Machine-learning estimates, not calculations

At the ML-predicted r2SCAN+rVV10 level, Te (10-10)/ZnGeAs2 (100) shows an interface separation energy of 0.6 J m⁻².
According to ML-predicted r2SCAN+rVV10, TiRu (111)/CuAl2 (101) has an interface separation energy of 4.5 J m⁻².
At the ML-predicted r2SCAN+rVV10 level, Ti3SiC2 (0001)/Zr2Ni (110) shows an interface separation energy of 4.6 J m⁻².
According to ML-predicted r2SCAN+rVV10, the BiOCl (001)–Cu (001) interface (remark: this method failed a lab check: a work of adhesion's change between two substrates) has a work of interfacial separation per unit area of 0.6 J m⁻².
At the ML-predicted r2SCAN+rVV10 level, Hf2S (0001)/Pd2Ge (10-10) shows an interface separation energy of 4.2 J m⁻².
At the ML-predicted r2SCAN+rVV10 level, CaF2 (111)/AgScSe2 (10-10) shows an interface separation energy of 0.7 J m⁻².
At the ML-predicted r2SCAN+rVV10 level, the LiCl (110)–Al (001) interface (remark: this method failed a lab check: a work of adhesion's change between two substrates) shows a work of interfacial separation per unit area of 0.3 J m⁻².
At the ML-predicted r2SCAN+rVV10 level, AlB2 (10-11)/PdCoO2 (01-12) shows an interface separation energy of 2.3 J m⁻².
According to ML-predicted r2SCAN+rVV10, Sc2C (0001)/B (10-11) (remark: this method failed a lab check: work of separation) has an interface separation energy of 4 J m⁻².
According to ML-predicted r2SCAN+rVV10, NbAu2 (10-10)/NbIr3 (100) has an interface separation energy of 6.1 J m⁻².
According to ML-predicted r2SCAN+rVV10, P4/mmm CoPt(101) on Im-3m Cr(110) has an interface separation energy of 5.2 J m⁻².
According to ML-predicted r2SCAN+rVV10, Ni2In3 (10-10)/NbC (100) has an interface separation energy of 2.1 J m⁻².
At the ML-predicted r2SCAN+rVV10 level, MgAl2O4 (111)/K2SO4 (100) shows an interface separation energy of 1.6 J m⁻².
At the ML-predicted r2SCAN+rVV10 level, As (0001)/Ca4P2O (001) (remark: this method failed a lab check: work of separation) shows an interface separation energy of 0.5 J m⁻².
According to ML-predicted r2SCAN+rVV10, hexagonal C (0001)/Au (110) has an interface separation energy of 0.5 J m⁻².
At the ML-predicted r2SCAN+rVV10 level, LaZn (110)/TaNi2 (112) shows an interface separation energy of 3.4 J m⁻².
At the ML-predicted r2SCAN+rVV10 level, Fm-3m Pt(111) on P212121 As2O5(101) (remark: this method failed a lab check: work of separation) shows an interface separation energy of 1.2 J m⁻².
At the ML-predicted r2SCAN+rVV10 level, KF (100)/rhombohedral CuAlO2 (01-12) shows an interface separation energy of 0.6 J m⁻².
At the ML-predicted r2SCAN+rVV10 level, MgPd (100)/CuScO2 (10-10) (remark: this method failed a lab check: work of separation) shows an interface separation energy of 1.3 J m⁻².
According to ML-predicted r2SCAN+rVV10, Fe2B (001)/In (110) has an interface separation energy of 2.5 J m⁻².
According to ML-predicted r2SCAN+rVV10, Ca (110)/CaMg2Sb2 (0001) (remark: this method failed a lab check: work of separation) has an interface separation energy of 1.1 J m⁻².
According to ML-predicted r2SCAN+rVV10, the YB-terminated YB2 (11−21)–Ca (001) interface (remark: this method has passed no lab check, and failed one on pairs that react) has a work of interfacial separation per unit area of 1.8 J m⁻².
At the ML-predicted r2SCAN+rVV10 level, Pnma PtGe(101) on Fm-3m PbTe(110) (remark: this method failed a lab check: work of separation) shows an interface separation energy of 1.1 J m⁻².
According to ML-predicted r2SCAN+rVV10, VIr3 (111)/AlN (0001)A (remark: this method failed a lab check: work of separation) has an interface separation energy of 3.2 J m⁻².
According to ML-predicted r2SCAN+rVV10, AuSn (10-10)/Pt (100) has an interface separation energy of 3 J m⁻².
At the ML-predicted r2SCAN+rVV10 level, CuAlS2 (110)/ZnTiO3 (10-14) shows an interface separation energy of 1.2 J m⁻².
According to ML-predicted r2SCAN+rVV10, TiGe2 (010)/PdCu3 (100) has an interface separation energy of 3.1 J m⁻².
According to ML-predicted r2SCAN+rVV10, Y2C (10-14)/TlInTe2 (211) (remark: this method failed a lab check: work of separation) has an interface separation energy of 1.7 J m⁻².
At the ML-predicted r2SCAN+rVV10 level, PbBi2S4 (001)/Sr2Nb2O7 (010) shows an interface separation energy of 0.3 J m⁻².
According to ML-predicted r2SCAN+rVV10, I4/mcm W2B(211) on Fm-3m KH(100) (remark: this method failed a lab check: work of separation) has an interface separation energy of 1.2 J m⁻².
At the ML-predicted r2SCAN+rVV10 level, PtGe2 (110)/AlF3 (10-14) (remark: this method failed a lab check: work of separation) shows an interface separation energy of 0.3 J m⁻².
At the ML-predicted r2SCAN+rVV10 level, P4/mmm NbIr(100) on Fd-3m Si(100) (remark: this method failed a lab check: work of separation) shows an interface separation energy of 4.3 J m⁻².